- Ba₂AlGaS₅ [Cmc2₁]: ML-r2SCAN+rVV10 and r2SCAN maximum thin-film energy harvesting figure of merit 1.22 GPa
- CsGaO₃ [P2₁/c]: ML-r2SCAN and r2SCAN+rVV10 below-bandgap Fresnel reflectance 0.0607